Estimated by a model fitted to DFT

1. Cmcm ScGe(111) on Cmc21 Ca3Ti2O7(100): ML-r²SCAN+rVV10 (remark: this method failed a lab check: work of separation) work of separation 1.05 J/m²
2. Fm-3m CaS(100) on Cmme Pb2OClF(010): ML-r²SCAN+rVV10 work of separation 0.44 J/m²
3. Pnma IrSi(010) on P63/mmc Cr2AlC(10-10): ML-r²SCAN+rVV10 work of separation 2.51 J/m²
4. Pmn21 AgCd2GaS4(100) on Pnnm CaBr2(010): ML-r²SCAN+rVV10 work of separation 0.43 J/m²